Estimated by a model fitted to DFT

We ran ML-estimated HSE06 hybrid DFT on a Pd$_{\mathrm{Si}}$-As$_{\mathrm{Si}}$ pair in c-silicon and found that its E$_b$ (isolated defects minus complex) for neutral pair from neutral constituents is 1.06 eV.

When a Mn$_{\mathrm{Hf}}$-La$_{\mathrm{Zr}}$ pair in ordered Hf$_{0.5}$Zr$_{0.5}$O$_2$ [Pc] (an ordered alloy) is calculated with estimated HSE06 hybrid DFT, the E$_b$ (isolated defects minus complex) for neutral pair from neutral constituents is 0.73 eV.

We ran surrogate r2SCAN meta-GGA on vacancy-mediated Te diffusion on the Ti sublattice in rock-salt titanium carbide and found that its migration barrier is 5 eV.

When a H$_{\mathrm{i}}$-F$_{\mathrm{N}}$ pair in hexagonal boron nitride is calculated with estimated HSE06 hybrid DFT, the E$_b$ (isolated defects minus complex) for F$_{\mathrm{N}}^{+}$ + H$_{\mathrm{i}}^{-}$ ⇌ (F$_{\mathrm{N}}$-H$_{\mathrm{i}}$)$^{0}$ is 3.04 eV.

We ran ML-predicted HSE06 hybrid DFT on a Zr$_{\mathrm{Zn}}$-La$_{\mathrm{Zn}}$ pair in IGZO (InGaZnO$_4$) [P2/m] (an ordered alloy) and found that its E$_b$ (isolated defects minus complex) for La$_{\mathrm{Zn}}^{+}$ + Zr$_{\mathrm{Zn}}^{2+}$ ⇌ (La$_{\mathrm{Zn}}$-Zr$_{\mathrm{Zn}}$)$^{3+}$ is -0.41 eV.

When As on Si's site next to interstitial Mn in 4H-SiC [P63mc] is calculated with ML-HSE06 hybrid DFT (remark: shallow levels aren't counted), the (+/0) donor level below the conduction band is 0.46 eV.

We ran estimated r2SCAN meta-GGA on vacancy-mediated C diffusion on the N sublattice in β-silicon nitride (neutral) and found that its migration barrier is 5.04 eV.

We ran ML-HSE06 hybrid DFT on a Mg$_{\mathrm{Hf}}$-K$_{\mathrm{Hf}}$ pair in ferroelectric orthorhombic hafnium oxide and found that its E$_b$ (isolated defects minus complex) for K$_{\mathrm{Hf}}^{-}$ + Mg$_{\mathrm{Hf}}^{0}$ ⇌ (K$_{\mathrm{Hf}}$-Mg$_{\mathrm{Hf}}$)$^{-}$ is 1.85 eV.